Estimates for ideal, clean interfaces

[ML-estimated r2SCAN+rVV10] P63/mmc PtSn(10-10) on Fddd InOF(100) (remark: this method failed a lab check: work of separation): interfacial work of separation = 1.28 J/m^2
[ML-estimated r2SCAN+rVV10] film of Ir2P (111) on Fe (100): interfacial work of separation = 3.73 J/m^2
[ML-estimated r2SCAN+rVV10] Pm-3m LuMg(100) on Pnma BaI2(001) (remark: this method failed a lab check: work of separation): interfacial work of separation = 0.68 J/m^2
[ML-estimated r2SCAN+rVV10] film of LaRhO3 (100) on KMgH3 (110): interfacial work of separation = 2.93 J/m^2
[ML-estimated r2SCAN+rVV10] film of PdHg (111) on hexagonal Si3N4 (11-20) (remark: this method failed a lab check: work of separation): interfacial work of separation = 1.72 J/m^2
[ML-estimated r2SCAN+rVV10] film of Rb2O (111) on Na2Se (111): interfacial work of separation = 0.7 J/m^2
[ML-estimated r2SCAN+rVV10] P63/mmc Ti(10-10) on Cmcm BaZnOS(110) (remark: this method failed a lab check: work of separation): interfacial work of separation = 3 J/m^2
[ML-estimated r2SCAN+rVV10] Li (110) on Al-ended 211 MAX-structured Ta2AlC (0001) (remark: this method has passed no lab check, and failed one on pairs that react): interfacial work of separation = 1.94 J/m^2